tetragonal Ti$_{2}$Sc$_{3}$Ge in P4/mmm, No. 123 / ML-r2SCAN meta-GGA / least unscreened plasma energy over polarisations: 1.55 eV